Estimates, from a fitted model

Columns: ML-estimated C11 [GPa]; ML-estimated average atomic volume [Å³/atom]; ML-estimated modulus of compression [GPa]; ML-estimated shear modulus [gigapascals]; ML-estimated maximum zone-centre phonon frequency [cm⁻¹]
ZrTl: 154 22.2 95 51 169